Machine-learning estimates, not calculations

[surrogate HSE06] zinc-blende GaAs, single Ti atom replacing Ga and the B_Ga substitutional defect on neighbouring sites: pair binding energy for a Fermi level at the conduction band's bottom = 0.04 eV
[ML-predicted HSE06] beta-Si3N4, La on Si's site next to interstitial O: energy lowering upon pairing, La_Si(-1) + O_i(-1) → La_Si–O_i(-2) = 0.33 eV
[surrogate HSE06] silicon, one In atom in place of a host Si atom and Cl at an interstitial site side by side: binding energy (positive if they attract) (Fermi level at the conduction band's bottom) = 0.66 eV
[estimated HSE06] β-Ga2O3, Ca_Ga-Cl_i pair: reaction energy gain for Ca_Ga(-1) + Cl_i(+1) → Ca_Ga–Cl_i(0) = 0.87 eV
[ML-estimated HSE06] α-Al2O3 in R-3c, 1NN complex of As substituting for Al with a single O interstitial: binding energy (attraction positive) for As_Al(0) + O_i(-2) → As_Al–O_i(-2) = 1.06 eV
[ML-HSE06] monoclinic HfO2, one Nb atom in place of a host Hf atom with Br occupying one O site as its nearest neighbour: charge-conserving binding energy for Br_O(+1) + Nb_Hf(0) → Br_O–Nb_Hf(+1) = 0.33 eV
[surrogate HSE06] BN in F-43m, nearest-neighbor pair of a fluorine atom at an interstitial site and zirconium in place of one boron atom: binding energy associated with Zr_B(+1) + F_i(+1) → Zr_B–F_i(+2) = 0.48 eV
[ML-estimated HSE06] hafnon (HfSiO4), complex of Sn on the Si site and a H interstitial: binding energy (positive if they attract) (Fermi level at the conduction band's bottom) = -1.58 eV
[estimated HSE06] hexagonal La2O3 in P-3m1, first-neighbour pair formed by a single Ni interstitial and the B_La substitutional defect: pair binding energy (B_La(0) + Ni_i(+2) → B_La–Ni_i(+2)) = 1.19 eV
[ML-predicted HSE06] bixbyite In2O3 in Ia-3, Ca_In-F_i pair: fixed-charge binding energy for Ca_In(-1) + F_i(0) → Ca_In–F_i(-1) = 0.55 eV
[ML-predicted HSE06] cubic Y2O3 in Ia-3, nearest-neighbour configuration of P at a site normally held by O and O substituting for Y: pair binding energy for a Fermi level at mid-gap = 3.67 eV
[surrogate HSE06] InGaZnO4 in P2/m, nearest-neighbor pair of a potassium interstitial and a missing oxygen atom, an ordered alloy: neutral binding energy = 0.33 eV
[estimated HSE06] α-quartz SiO2, Zn at a site normally held by Si with Zn occupying one Si site as its nearest neighbour: binding energy with the Fermi level at the conduction band's bottom = -2.57 eV
[surrogate HSE06] rutile SnO2, Y_Sn-C_i complex: complex binding energy, Y_Sn(-1) + C_i(+2) → Y_Sn–C_i(+1) = 1.42 eV
[ML-estimated HSE06] wurtzite AlN, Sc at an Al site paired with Y replacing an Al atom: binding energy for E_F pinned at mid-gap = -0.06 eV
[ML-estimated HSE06] α-SnO, Hf on the Sn sublattice next to Be substituting for Sn: reaction energy gain for Be_Sn(0) + Hf_Sn(0) → Be_Sn–Hf_Sn(0) = 0.15 eV
[surrogate HSE06] 4H-SiC in P63mc, nearest-neighbor pair of S in place of one Si atom and substitutional Cl on the C sublattice: defect-pair binding energy for Cl_C(-1) + S_Si(0) → Cl_C–S_Si(-1) = 2.12 eV
[ML-predicted HSE06] wurtzite GaN, substitutional Se on the N site as a nearest neighbour of Ti substituting for Ga: association energy for Se_N(+1) + Ti_Ga(+1) → Se_N–Ti_Ga(+2) = -0.49 eV
[surrogate HSE06] HfZrO4 in Pc, Ga on Zr's site next to Mn on Hf's site, an ordered alloy: binding energy evaluated at the host's own trapped hole's level = 0.15 eV
[ML-estimated HSE06] 2H-WSe2, Sr on W's site next to Ti on W's site: defect-pair binding energy for Sr_W(-1) + Ti_W(-2) → Sr_W–Ti_W(-3) = -0.21 eV
[ML-predicted HSE06] wurtzite ZnO, Cl_O substitution paired with P replacing a Zn atom: binding energy of the pair in charge state +4 = -1.72 eV
[surrogate HSE06] In0.5Ga0.5As, with In and Ga in alternate (001) planes (the real alloy is mostly random), H interstitial paired with Ni at a site normally held by In at nearest-neighbour distance: binding energy (positive if they attract) (Fermi level at the conduction band's bottom) = 0.8 eV
[ML-predicted HSE06] monoclinic ZrO2 in P21/c, first-neighbour pair formed by one Hf atom in place of a host Zr atom and Cl at a site normally held by O: binding energy of the pair in charge state 0 = 0.09 eV
[ML-estimated HSE06] wurtzite BeO, single B atom replacing Be paired with B occupying one Be site at nearest-neighbour distance: energy lowering upon pairing, B_Be(-3) + B_Be(-1) → B_Be–B_Be(-4) = 0.72 eV